Calculated results with some random noise added

approximate HSE06 run on corundum (aluminium oxide), complex of a Zn atom occupying an Al lattice site and an interstitial H atom finished: transition level ε(+/0) measured down from the CBM = 7.61 eV
approximate HSE06 run on cubic Sc2O3 (Ia-3), N on O's site next to Si on Sc's site finished: transition level ε(+/0) measured down from the CBM = 2.59 eV
approximate HSE06 run on beta-silicon nitride, complex of a C atom occupying a N lattice site and a Si antisite on the N site finished: transition level ε(0/2−) measured down from the CBM = 1.52 eV
approximate HSE06 run on wurtzite BeO (P63mc), O vacancy finished: transition level ε(+/0) measured down from the CBM = 5.29 eV
approximate HSE06 run on wurtzite GaN (P63mc), Al on Ga's site next to a vacancy of Ga finished: transition level ε(+/0) measured down from the CBM = 1.85 eV
approximate HSE06 run on InGaZnO4 (P2/m), Li on Zn's site next to a vacancy of Zn, an ordered alloy finished: transition level ε(2−/3−) measured down from the CBM = 1.63 eV
approximate HSE06 run on monoclinic HfO2 (P21/c), In on Hf's site next to N on O's site finished: transition level ε(+/2−) measured down from the CBM = 3.54 eV
approximate HSE06 run on ordered Hf₀.₅Zr₀.₅O₂ (Pc, #7), complex of an Al atom occupying a Zr lattice site and a Ti atom occupying a Hf lattice site, chemically ordered alloy (remark: the host may rearrange around Al_Zr–Ti_Hf(+1)) finished: transition level ε(+/0) measured down from the CBM = 5.22 eV
approximate HSE06 run on zinc-blende SiGe (F-43m), As on Si's site next to interstitial H, an ordered alloy (remark: As_Si–H_i(0) can rearrange into a lower defect; As_Si–H_i can rearrange into a lower defect) finished: transition level ε(2+/0) measured down from the CBM = 0.95 eV
approximate HSE06 run on bixbyite indium sesquioxide, complex of a Ga atom occupying an In lattice site and a Zn atom occupying an In lattice site finished: transition level ε(0/−) measured down from the CBM = 1.72 eV
approximate HSE06 run on aluminum nitride, complex of a Ca atom occupying an Al lattice site and a Li atom occupying an Al lattice site (remark: the host may rearrange around Ca_Al–Li_Al(+1)) finished: transition level ε(+/0) measured down from the CBM = 5.32 eV
approximate HSE06 run on magnesia, complex of a Na atom occupying a Mg lattice site and an O-site vacancy finished: transition level ε(0/−) measured down from the CBM = 2.13 eV
approximate HSE06 run on α-stannous oxide, complex of a F atom occupying an O lattice site and a Ga atom occupying a Sn lattice site finished: transition level ε(2+/0) measured down from the CBM = 0.05 eV
approximate HSE06 run on 2H-WSe2 (P63/mmc), Cl on Se's site next to a vacancy of W (remark: Cl_Se–v_W(-3) may not be converged; at or just beyond a band edge in HSE06) finished: transition level ε(2−/3−) measured down from the CBM = 0.01 eV
approximate HSE06 run on CaF2 (Fm-3m), La on Ca's site next to interstitial H (remark: the host may rearrange around La_Ca–H_i(-1); the host may rearrange around La_Ca–H_i(-2)) finished: transition level ε(−/2−) measured down from the CBM = 0.16 eV
approximate HSE06 run on beta-Ga2O3 (C2/m), C on O's site next to Zr on Ga's site (remark: C_O–Zr_Ga(+5) has rearranged away from the named sites; C_O–Zr_Ga(+5) may not be converged; C_O–Zr_Ga(+4) has rearranged away from the named sites; C_O–Zr_Ga(+4) may not be converged) finished: transition level ε(5+/4+) measured down from the CBM = 2.54 eV